# ML estimates for materials that may not exist (not first-principles results)

hexagonal CrSi2(10-10)/cubic BaSnO3(100) | ML-r²SCAN+rVV10 (remark: this method failed a lab check) | work of separation: 2.7 J m⁻²
MgAg3ZnGa (P21/m) | ML-r2SCAN | heat of formation: -0.1 eV atom⁻¹
MgZn3CdSe5 (P213) | ML-HSE06 | estimated E_g: 2.4 eV
In impurity in Ni at T = 900 K | ML-r2SCAN | ΔG_seg at grain boundaries: -0.7 eV
monoclinic Y12BiTa3O28 (P2) | ML-r2SCAN | heat of formation: -3.5 eV atom⁻¹
tetragonal HgCdTe2(100) [zincblende (110)] on tetragonal Ga2Te5(100) | ML-r²SCAN+rVV10 with HSE06 band edges | barrier height for holes going from HgCdTe2 to Ga2Te5: 0.7 eV
interface between Cu(111) and β-silicon nitride-type Si3N4(10−10) | ML-r²SCAN+rVV10 (remark: this method failed a lab check) | work of separation: 1.9 J m⁻²
monoclinic La2NiTiO6 (P21/c) | ML-r²SCAN and HSE06 | ε(0): 29